Task: estimate the ML-r2SCAN result for Sb26Se62Sn12 glass (remark: a learned potential made the glass).
Answer: static dielectric constant ε_0 29.3

Q: What does ML-r2SCAN give for SiO2-La2O3-ZrO2-GeO2 glass (13 mol% La2O3, 12.4 mol% ZrO2 and 10.2 mol% GeO2, balance SiO2) (remark: a learned potential made the glass)?
A: The static dielectric constant ε_0 is 9.7.

Task: estimate the ML-r2SCAN result for Se68Si12Te20 glass (remark: a learned potential made the glass).
Answer: static dielectric constant ε_0 11.8

Q: What does ML-r2SCAN give for Na2O-SiO2-ZrO2 glass (33.8 mol% SiO2 and 19.1 mol% ZrO2, balance Na2O) (remark: a learned potential made the glass)?
A: The static dielectric constant ε_0 is 8.7.

Task: estimate the ML-r2SCAN result for Al2O3-SnO2-In2O3-Ga2O3 glass (24.2 mol% Al2O3, 21.1 mol% In2O3 and 10.9 mol% Ga2O3, balance SnO2) (remark: a learned potential made the glass).
Answer: static dielectric constant ε_0 12.9

Task: estimate the ML-r2SCAN result for Ti0.83Ga0.17OxNy glass (N/(N+O) = 0.18) (remark: a learned potential made the glass).
Answer: static dielectric constant ε_0 29.5

Q: What does ML-r2SCAN give for Hf0.81Al0.11Y0.08O1.905 glass (remark: a learned potential made the glass)?
A: The static dielectric constant ε_0 is 18.2.

Q: What does ML-r2SCAN give for amorphous Si49Al38Sr13 oxynitride with 41% N (remark: a learned potential made the glass)?
A: The static dielectric constant ε_0 is 8.7.

Task: estimate the ML-r2SCAN result for amorphous Ge17Se61Te22 (remark: a learned potential made the glass).
Answer: static dielectric constant ε_0 12.3

Q: What does ML-r2SCAN give for amorphous Zr38Ta24Mg21Si17 oxide (remark: a learned potential made the glass)?
A: The static dielectric constant ε_0 is 15.8.

Task: estimate the ML-r2SCAN result for amorphous Si87Co13 oxynitride with 20% N (remark: a learned potential made the glass).
Answer: static dielectric constant ε_0 5.24

Task: estimate the ML-r2SCAN result for Se92Te8 glass (remark: a learned potential made the glass).
Answer: static dielectric constant ε_0 9.9

Q: What does ML-r2SCAN give for amorphous La64Hf28P8 oxide (remark: a learned potential made the glass)?
A: The static dielectric constant ε_0 is 22.2.

Task: estimate the ML-r2SCAN result for Si0.52Al0.3Y0.18OxNy glass (N/(N+O) = 0.52) (remark: a learned potential made the glass).
Answer: static dielectric constant ε_0 10.4

Q: What does ML-r2SCAN give for Ge36Se29Te35 glass (remark: a learned potential made the glass)?
A: The static dielectric constant ε_0 is 17.5.

Q: What does ML-r2SCAN give for amorphous Al52B48 oxynitride with 39% N (remark: a learned potential made the glass)?
A: The static dielectric constant ε_0 is 7.24.